Surrogate-model predictions for real and hypothetical materials:

We ran ML-r2SCAN+rVV10 on NiSi2(110)/1L ZrNCl and found that its work of separation without relaxation is 0.3 J/m2.